ML-r²SCAN+rVV10 gives ZnC3NH4Cl2 (space group P-1) a predicted least direct gap slope with log volume of 1.11 eV.